Learned estimates of DFT results for real and hypothetical materials.

Calculations on ZrW2 on GaAs(001) with ML-r2SCAN with HSE06 band edges (remark: this method failed a lab check) yield a Schottky barrier Φn of 0.48 eV. Calculations on a MoSi2/F-terminated diamond (111) Schottky contact with ML-r2SCAN with HSE06 band edges (remark: this method failed a lab check) yield a Schottky barrier Φn of 1.10 eV. With ML-r2SCAN with HSE06 band edges, we obtain for MoP on Ge(110) (remark: this method failed a lab check) a Schottky barrier Φn of 0.52 eV. With ML-r2SCAN with HSE06 band edges, we obtain for a RuGa/N-terminated diamond (100) Schottky contact (remark: this method failed a lab check) a Schottky barrier Φn of 3.34 eV. With ML-r2SCAN with HSE06 band edges, we obtain for a Mo3Ge/SiGe (100) Schottky contact (remark: this method failed a lab check) a Schottky barrier Φn of 0.68 eV. Calculations on a TiZn2/GaAs (100) Schottky contact with ML-r2SCAN with HSE06 band edges (remark: this method failed a lab check) yield a Schottky barrier Φn of 0.53 eV. Calculations on NbCr2 on AlGaAs2(110) with ML-r2SCAN with HSE06 band edges (remark: this method failed a lab check) yield a Schottky barrier Φn of 0.73 eV. With ML-r2SCAN with HSE06 band edges, we obtain for a PtBi2/6H-SiC (0001) Schottky contact (remark: this method failed a lab check) a Schottky barrier Φn of 1.29 eV.